Surrogate-model predictions

Si, Si interstitial paired with Pd at a substitutional site / ML-predicted hybrid DFT (HSE06) / binding energy (positive if they attract) (Pd_Si(-1) + Si_i(0) → Pd_Si–Si_i(-1)): 2.36 eV
HfZrO4 (Pc), Mn on Zr's site next to a vacancy of Hf, an ordered alloy / surrogate hybrid DFT (HSE06) / binding energy (positive if they attract) (Mn_Zr(-1) + v_Hf(-4) → Mn_Zr–v_Hf(-5)): -0.26 eV
monoclinic HfO2 (P21/c), Sn on Hf's site next to Te on O's site / surrogate hybrid DFT (HSE06) / binding energy (positive if they attract) (Sn_Hf(0) + Te_O(+4) → Sn_Hf–Te_O(+4)): 0.63 eV
α-Al₂O₃, Ni-for-Al substitution paired with a Fe-for-Al substitution / estimated hybrid DFT (HSE06) / binding energy (positive if they attract) (Fe_Al(0) + Ni_Al(0) → Fe_Al–Ni_Al(0)): 0.32 eV
4H-SiC (P63mc), Ge on Si's site next to Zn on C's site / ML-hybrid DFT (HSE06) / binding energy (positive if they attract) (Ge_Si(0) + Zn_C(-2) → Ge_Si–Zn_C(-2)): -0.05 eV
bixbyite In₂O₃, H interstitial defect paired with a Cr interstitial defect / estimated hybrid DFT (HSE06) / binding energy (positive if they attract) (Fermi level at mid-gap): -0.54 eV